compound	symmetry	system	method	result
InMo3Se3	P63/m	(10-10)-oriented surface	ML-BEEF-vdW, on RPBE's structures	adsorption energy of O by BEEF-vdW 1.1 eV
V6Mn5Ni	Immm	(110) surface	an ML model of the study of adsorption in HSE06 (starting from r2SCAN's structures)	adsorption energy of OH by HSE06 -1.7 eV
Ti2NbS6	P42/mnm	(100)-oriented surface	ML-RPBE	adsorption energy of C by RPBE 4.1 eV
Ir15WAs4	P4/mmm	(115)-oriented surface	an ML model of the study of adsorption in HSE06+D4 (starting from r2SCAN's structures)	adsorption energy of N by HSE06+D4 -0.8 eV
Ta4Fe3Co21P14	R-3m	(01-15)-oriented surface	an ML model of the study of adsorption in HSE06 (starting from r2SCAN's structures)	adsorption energy of O by HSE06 -1.3 eV
Ba8La4Cu12O27	C2/m	(20-1)-oriented surface	ML-RPBE	adsorption energy of O by RPBE 2.0 eV
Rb2ZnTcSeBr12	P-1	(011)-oriented surface	an ML model of the study of adsorption in HSE06 (starting from r2SCAN's structures)	adsorption energy of H by HSE06 0.3 eV
Ga7AlAs8	F-43m	(210)-oriented surface	an ML model of the study of adsorption in HSE06 (starting from r2SCAN+rVV10's structures)	adsorption energy of S by HSE06 -0.3 eV
Ti2Al5Si	P-4m2	(111)-oriented surface	an ML model of the study of adsorption in HSE06 (starting from r2SCAN's structures)	adsorption energy of CH3 by HSE06 0.2 eV
Ag6Ga5	C2/m	(11-1)-oriented surface	ML-RPBE	adsorption energy of S by RPBE -0.6 eV
KSrNbMoO6	Fddd	(010) surface	ML-RPBE	adsorption energy of H by RPBE -0.2 eV
Ho3TiTa4C8	R-3m	(01-12) surface	ML-r2SCAN	adsorption energy of N by r2SCAN -0.5 eV
Fe8Ru	I4/mmm	(110)-oriented surface	an ML model of the study of adsorption in HSE06+D4 (starting from r2SCAN+rVV10's structures)	adsorption energy of O by HSE06+D4 -1.1 eV
MnSiGe6B3P8	P4/m	(111) surface	an ML model of the study of adsorption in HSE06+D4 (starting from r2SCAN's structures)	adsorption energy of H by HSE06+D4 -0.8 eV
K2CuGaS3	C2/m	(120)-oriented surface	ML-RPBE	adsorption energy of H by RPBE 0.9 eV
Cu2HgGeTe4	I-42m	(110)-oriented surface	an ML model of the study of adsorption in HSE06 (starting from r2SCAN's structures)	adsorption energy of S by HSE06 0.2 eV
NaFe4Al8	I4/mmm	(112)-oriented surface	ML-r2SCAN	adsorption energy of N by r2SCAN -1.3 eV
Sn2MoO7	Ibam	(011)-oriented surface	an ML model of the study of adsorption in HSE06 (starting from r2SCAN's structures)	adsorption energy of F by HSE06 1.5 eV
La3Ir3O11	Pn-3	(110) surface	ML-RPBE	adsorption energy of O by RPBE 1.1 eV
ZrTi3S6	P-31c	(10-10)-oriented surface	ML-RPBE	adsorption energy of O by RPBE -1.5 eV
Sc4InSiC2	P-6m2	(0001) surface	ML-RPBE	adsorption energy of H by RPBE -1.2 eV
BaRu4Ge2	P42/mnm	(101)-oriented surface	ML-BEEF-vdW, on RPBE's structures	adsorption energy of N by BEEF-vdW -0.8 eV
Ga2GeS	I-42d	(001)-oriented surface	an ML model of the study of adsorption in HSE06+D4 (starting from r2SCAN's structures)	adsorption energy of CO by HSE06+D4 -0.3 eV
Ba9Al15Ga6W	P-42m	(110)-oriented surface	ML-r2SCAN	adsorption energy of H by r2SCAN -0.7 eV